Estimated by a model fitted to DFT

* orthorhombic YGe3(010) deposited on MAX-phase Zr2InN(0001): estimated r2SCAN+rVV10 work of separation 4.36 J/m²
* cubic Rb2PtCl6(111) deposited on 4H-CdBr2(0001) [4H polytype]: estimated r2SCAN+rVV10 work of separation 0.22 J/m²
* GdFeO3-type SrRuO3(010) deposited on cubic LaH2(110): estimated r2SCAN+rVV10 work of separation 3.81 J/m²
* Mo(110) on a Pd2Si(11−21) substrate: estimated r2SCAN+rVV10 (remark: this method has passed no lab check, and failed one on pairs that react) work of separation 3.97 J/m²
* tetragonal Y2BiO2(103) deposited on orthorhombic MoO3(100): estimated r2SCAN+rVV10 (remark: this method failed a lab check: work of separation) work of separation 1.32 J/m²
* I4/mmm BaO2(110) on P63mc CdSe(10-10): estimated r2SCAN+rVV10 work of separation 0.47 J/m²
* Ti(0001) on HfN(001) (rock salt structure): estimated r2SCAN+rVV10 (remark: this method has passed no lab check, and failed one on pairs that react) work of separation 3.64 J/m²
* hexagonal Nb2AlC(10-10) deposited on tetragonal TaAs(103): estimated r2SCAN+rVV10 work of separation 1.85 J/m²
* tetragonal NbP(101) deposited on tetragonal Bi2O2Se(103): estimated r2SCAN+rVV10 (remark: this method failed a lab check: work of separation) work of separation 1.72 J/m²
* InSe(0001) [P6_3/mmc] deposited on α-GaF3(10-14): estimated r2SCAN+rVV10 work of separation 0.32 J/m²
* I41md NbP(001) on Fm-3m TiC(100): estimated r2SCAN+rVV10 work of separation 3.19 J/m²
* tetragonal Mn2Au(001) deposited on rhombohedral ZnSnF6(11-20): estimated r2SCAN+rVV10 (remark: this method failed a lab check: work of separation) work of separation 1.6 J/m²
* cubic CaS(100) deposited on rhombohedral MgCN2(01-12): estimated r2SCAN+rVV10 work of separation 0.38 J/m²
* hexagonal Mg(10-10) deposited on orthorhombic CaCl2(010): estimated r2SCAN+rVV10 (remark: this method failed a lab check: work of separation) work of separation 0.26 J/m²
* anti-ThCr2Si2-type Gd2BiO2(001) deposited on orthorhombic CaSnO3(010): estimated r2SCAN+rVV10 (remark: this method failed a lab check: work of separation) work of separation 3.31 J/m²
* hexagonal AlN(10-10) deposited on trigonal Sm2O2Se(01-11): estimated r2SCAN+rVV10 work of separation 1.43 J/m²